Estimates for ideal, clean interfaces

With estimated r²SCAN+rVV10, we obtain for Pnma ZrPtGe(100) on Pa-3 RuS2(100) (remark: this method failed a lab check: work of separation) an ideal work of separation of 3.17 J m⁻².
With estimated r²SCAN+rVV10, we obtain for the MoO2(001) (P4_2/mnm)/Ni3Si(100) (Pm-3m) interface an ideal work of separation of 2.79 J m⁻².
Calculations on the AlB2(10-12) (P6/mmm)/V3B2(100) (P4/mbm) interface with estimated r²SCAN+rVV10 yield an ideal work of separation of 5.09 J m⁻².
Calculations on the NbSe2(0001) (P6_3/mmc)/Co2FeAl(111) (Fm-3m) interface with estimated r²SCAN+rVV10 yield an ideal work of separation of 1.85 J m⁻².